Throughout this document, values are a machine-learned model's estimates of what the named functional would produce, not calculations or measurements. Some random noise has been added.

At the ML-estimated r2SCAN level, the best-site segregation energy (interface minus semiconductor interior) for a single Pd interstitial in the interfacial region of Sc3Si5/Ge(001) (remark: an idealized interface) is about -1.8 eV.
For an interstitial Pd atom at the interface that Si(111) forms with Zr2Si (relaxed from COD 2310931) (remark: an idealized interface), the segregation energy (best interface site versus semiconductor bulk, negative values favour pile-up) at the ML-estimated r2SCAN level of theory is about -1.7 eV.
Using ML-estimated r2SCAN, we find that the segregation energy (negative when the best interface site is more stable than a site inside the semiconductor) for the B_i defect at an interface site in the Zr2Ag/Ge(001) stack (remark: an idealized interface) is -3.65 eV.
Property: neutral complex binding energy; system: the nearest-neighbour pair of an extra Sc atom between lattice sites and one Sb atom in place of a host Ge atom in SiGe, ordered as zinc blende (the real alloy is random); ML-estimated HSE06 value: 0.6 eV.
According to ML-estimated r2SCAN+rVV10, the film-substrate work of separation (including relaxation, with the impurity remaining on the surface where it is more stable) for a layer of Mg(0001) on a substrate of TiB(101) (FeB structure) with an amount of P equivalent to 1.08 ML sandwiched between them (remark: this method has passed no lab check, and failed one on pairs that react) equals 1.5 J/m².
For reference, the ML-estimated HSE06 neutral-pair binding energy for the nearest-neighbour pair of the S_Ge substitutional defect and the Ni-on-Si substitution in SiGe is 2.4 eV.
For the vacancy-centred AsSeV cluster in silicon, the total binding energy (energy released on assembling the neutral cluster from isolated neutral defects) expected from ML-estimated HSE06 is 4.6 eV.
Going by ML-estimated HSE06, the binding energy (energy released when two neutral defects form a neutral pair) for the nearest-neighbour configuration of one Ga atom in place of a host Ge atom and a single S interstitial in germanium should be 0.5 eV.
In this work, the neutral-pair binding energy for the 1NN complex of a single Bi atom replacing Ge with substitutional C in Ge (Fd-3m) at the ML-estimated HSE06 level is 0.4 eV.
The table lists the ML-estimated r2SCAN interface segregation energy (referenced to the dopant inside the semiconductor, negative if the best interface site attracts it) for Ta5B6 on Si(110) with C at a site normally held by Si at the interface (remark: an idealized interface) as about -0.75 eV.
Method: ML-estimated HSE06; property: interstitial trapping energy; structure: a monovacancy with three Ga substituted in its first shell in germanium after capturing an interstitial Pd atom (remark: all defects neutral); value: 3.23 eV.
ML-estimated HSE06 binding energy (drop in energy from two distant neutral defects to one neutral pair) for a single W interstitial next to Al on the Ge sublattice in SiGe (F-43m): 1.6 eV.
For a system consisting of an extra Pt atom between lattice sites and interstitial Ni in adjacent positions in the Al2O3 (R-3c) lattice, the ML-estimated HSE06 binding energy (cost of moving the two defects far apart, all species neutral) is 2.3 eV.
